Surrogate-model predictions

surrogate HSE06 run on beta-gallium(III) oxide in C2/m, complex formed by Ga-site Lu and Ga-site Mg (remark: shallow levels aren't counted) finished: (-/0) thermodynamic transition level above the valence band edge = 0.85 eV
surrogate HSE06 run on w-aluminum nitride, complex formed by N-site S and Al-site W (remark: shallow levels aren't counted) finished: (+/2+) thermodynamic transition level above the valence band edge = 3.07 eV
ML-HSE06 run on beta-Si3N4 in P63/m, Al on Si's site next to Ta on Si's site (remark: shallow levels aren't counted) finished: (2-/-) thermodynamic transition level above the valence band edge = 5.08 eV
ML-predicted HSE06 run on sphalerite (zinc sulphide), complex formed by Zn-site In and Cr at an interstitial site (remark: shallow levels aren't counted) finished: (+/2+) thermodynamic transition level above the valence band edge = 1.64 eV
ML-predicted HSE06 run on diamond-cubic germanium, complex formed by a substitutional Pt dopant and a substitutional Sb dopant (remark: shallow levels aren't counted) finished: (0/+) thermodynamic transition level above the valence band edge = 0.22 eV
estimated HSE06 run on diamond cubic silicon in Fd3̄m, complex formed by a substitutional Ag dopant and Na at an interstitial site (remark: shallow levels aren't counted) finished: (0/+) thermodynamic transition level above the valence band edge = 0.37 eV
ML-predicted HSE06 run on wurtzite GaN in P63mc, F on N's site next to Ta on Ga's site (remark: shallow levels aren't counted) finished: (2+/4+) thermodynamic transition level above the valence band edge = 1.36 eV
estimated HSE06 run on monoclinic HfO2 in P21/c, Se on O's site next to Ta on Hf's site (remark: shallow levels aren't counted) finished: (2-/-) thermodynamic transition level above the valence band edge = 5.63 eV
surrogate HSE06 run on h-boron nitride, complex formed by B-site Be and Cl at an interstitial site (remark: shallow levels aren't counted) finished: (2-/0) thermodynamic transition level above the valence band edge = 4.55 eV
estimated HSE06 run on monoclinic zirconium dioxide in P2₁/c, complex formed by Zr-site Ga and Cu at an interstitial site (remark: shallow levels aren't counted) finished: (2-/0) thermodynamic transition level above the valence band edge = 4.76 eV
ML-predicted HSE06 run on low quartz (silica), complex formed by O-site I and Cu at an interstitial site (remark: shallow levels aren't counted) finished: (2+/3+) thermodynamic transition level above the valence band edge = 0.82 eV
surrogate HSE06 run on cubic gallium arsenide, complex formed by Ga-site Li and Ga-site Mg (remark: shallow levels aren't counted) finished: (-/0) thermodynamic transition level above the valence band edge = 0.1 eV
estimated HSE06 run on rutile (titanium dioxide), complex formed by Ti-site Fe and H at an interstitial site (remark: shallow levels aren't counted) finished: (+/2+) thermodynamic transition level above the valence band edge = 0.57 eV
surrogate HSE06 run on 2H-molybdenum disulphide, complex formed by Mo-site Ca and Mo-site Ca (remark: shallow levels aren't counted) finished: (3-/2-) thermodynamic transition level above the valence band edge = 1.4 eV
ML-HSE06 run on 4H-silicon carbide, complex formed by Si-site Be and Si-site Y (remark: shallow levels aren't counted) finished: (2-/-) thermodynamic transition level above the valence band edge = 1.44 eV
ML-HSE06 run on cubic indium(III) oxide, complex formed by a native In interstitial and vanadium at an interstitial site (remark: shallow levels aren't counted) finished: (4+/5+) thermodynamic transition level above the valence band edge = 1.57 eV
ML-estimated HSE06 run on C-type yttria, complex formed by O-site C and Y-site Si (remark: shallow levels aren't counted) finished: (2+/3+) thermodynamic transition level above the valence band edge = 3.24 eV
estimated HSE06 run on zinc blende indium phosphide in F4̄3m, complex formed by In-site Cd and P-site Ga (remark: shallow levels aren't counted) finished: (2-/-) thermodynamic transition level above the valence band edge = 1.26 eV
ML-predicted HSE06 run on bromellite (beryllium oxide), complex formed by Be-site Ge and Fe at an interstitial site (remark: shallow levels aren't counted) finished: (0/+) thermodynamic transition level above the valence band edge = 5.44 eV
surrogate HSE06 run on rutile germania in P4₂/mnm, complex formed by Ge-site Sc and Ge-site Y (remark: shallow levels aren't counted) finished: (2-/-) thermodynamic transition level above the valence band edge = 1.32 eV
estimated HSE06 run on hexagonal lanthana in P3̄m1, complex formed by La-site C and O-site P (remark: shallow levels aren't counted) finished: (2+/4+) thermodynamic transition level above the valence band edge = 2.59 eV
ML-HSE06 run on diamond (carbon), complex formed by a substitutional Si dopant and a native C interstitial (remark: shallow levels aren't counted) finished: (2-/-) thermodynamic transition level above the valence band edge = 4.59 eV
ML-estimated HSE06 run on ceria (cerium dioxide), complex formed by Ce-site In and Li at an interstitial site (remark: shallow levels aren't counted) finished: (0/+) thermodynamic transition level above the valence band edge = 0.63 eV
ML-HSE06 run on α-aluminum oxide, complex formed by O-site Cl and Al-site Sr (remark: shallow levels aren't counted) finished: (2+/3+) thermodynamic transition level above the valence band edge = 0.01 eV
ML-estimated HSE06 run on copper(I) oxide in Pn3̄m, complex formed by O-site C and O-site P (remark: shallow levels aren't counted) finished: (-/0) thermodynamic transition level above the valence band edge = 1.09 eV
ML-predicted HSE06 run on HZO in Pc, complex formed by Zr-site Ca and Co at an interstitial site, ordered mixed crystal (remark: shallow levels aren't counted) finished: (3-/2-) thermodynamic transition level above the valence band edge = 5.19 eV
ML-predicted HSE06 run on rutile tin dioxide in P4₂/mnm, complex formed by Sn-site Mg and an O vacancy (remark: shallow levels aren't counted) finished: (0/+) thermodynamic transition level above the valence band edge = 0.57 eV
ML-estimated HSE06 run on hafnon (hafnium silicate), complex formed by Hf-site B and Be at an interstitial site (remark: shallow levels aren't counted) finished: (2-/-) thermodynamic transition level above the valence band edge = 6.38 eV
estimated HSE06 run on zinc blende SiGe, complex formed by Si-site Ga and Si-site In, ordered mixed crystal (remark: shallow levels aren't counted) finished: (2-/-) thermodynamic transition level above the valence band edge = 0.23 eV
estimated HSE06 run on zinc blende gallium phosphide in F4̄3m, complex formed by Ga-site Be and Ga-site C (remark: shallow levels aren't counted) finished: (2-/-) thermodynamic transition level above the valence band edge = 1.98 eV